Estimates, from a fitted model

ML-estimated Knoop hardness [GPa]
Pd$_2$Se$_3$ 1.8
K$_3$GaAs$_2$ [P2$_1$/c, #14] 1.5
Cd$_3$Ni$_5$ 3.3
Zn$_{25}$In$_{21}$ 1.2
Ge$_{0.059}$Mn$_{2.891}$Ga [P6$_3$/mmc, #194] 6.0
MgAgAsS$_3$ 1.7
HfMnNb [Im-3m, #229] 6.6
YNbZr 1.9